Surrogate-model predictions

According to surrogate r2SCAN+rVV10, a film of hexagonal V2GaC(0001) on orthorhombic potassium aurate (011) (remark: this method failed a lab check: work of separation) has a work of separation W_sep of 4.43 J m⁻². At the surrogate r2SCAN+rVV10 level, a film of tetragonal Cu2HgGeS4(103) on cubic sodium selenide (111) shows a work of separation W_sep of 0.41 J m⁻². According to surrogate r2SCAN+rVV10, a film of cubic chromium(110) on tetragonal Cu2ZnSiTe4(110) (remark: this method failed a lab check: work of separation) has a work of separation W_sep of 2.03 J m⁻². According to surrogate r2SCAN+rVV10, copper(111)/thorium dioxide (111) (fluorite structure) (remark: this method failed a lab check: a work of adhesion's change between two substrates) has a work of separation W_sep of 1.01 J m⁻². At the surrogate r2SCAN+rVV10 level, thallium(0001)/tungsten dioxide (111) (tugarinovite structure) (remark: this method has passed no lab check, and failed one on pairs that react) shows a work of separation W_sep of 0.75 J m⁻². At the surrogate r2SCAN+rVV10 level, R-3m Ge4As2Te7(0001) on R-3 SbI3(0001) shows a work of separation W_sep of 0.27 J m⁻². At the surrogate r2SCAN+rVV10 level, palladium(001)/titanium monoboride (101) (FeB structure) (remark: this method has passed no lab check, and failed one on pairs that react) shows a work of separation W_sep of 4.51 J m⁻². At the surrogate r2SCAN+rVV10 level, C2/m Hf2Te(100) on Fd-3m Ca2Nb2O7(110) (remark: this method failed a lab check: work of separation) shows a work of separation W_sep of 1.25 J m⁻². At the surrogate r2SCAN+rVV10 level, Fm-3m PtIn2(111) on R-3m AgInO2(01-12) (remark: this method failed a lab check: work of separation) shows a work of separation W_sep of 1.02 J m⁻². At the surrogate r2SCAN+rVV10 level, P-62m TaN(10-11) on I-4 ZnGa2S4(100) (remark: this method failed a lab check: work of separation) shows a work of separation W_sep of 1.61 J m⁻². At the surrogate r2SCAN+rVV10 level, a film of cubic molybdenum(110) on rhombohedral antimony(01-15) shows a work of separation W_sep of 2.47 J m⁻². At the surrogate r2SCAN+rVV10 level, Fm-3m CaF2(111) on P2/c ZnWO4(110) shows a work of separation W_sep of 0.8 J m⁻².